PbCd2CrSr3O10 in C2, monoclinic / ML-r2SCAN+U / energy of the next same-spin conduction band above the lowest conduction band 0.1 eV
Th2C5P in Pbam, orthorhombic / ML-r²SCAN / optical reflectivity R at 650 nm 46 %
Cd4Te3S in Pmn21, orthorhombic / ML-r2SCAN+rVV10 / phonon contribution to the Helmholtz free energy (T = 100 K) 12 meV atom⁻¹
La5Rh2Pd5 in C2/m / ML-r²SCAN / absorptive part of the interband relative permittivity at 0.5 eV 56